ML-r2SCAN+rVV10 gives KBiHgBr6 (P312) an electron effective mass along c of 1.19 m0. ML-r2SCAN predicts that ScP3O9 (C2221) has an electron effective mass along c of 3.9 m0. ML-r2SCAN gives Cs2CuGaH6 (Cc) an electron effective mass along c of 0.79 m0. ML-r2SCAN gives YBi3O6 (R-3) an electron effective mass along c of 1.21 m0.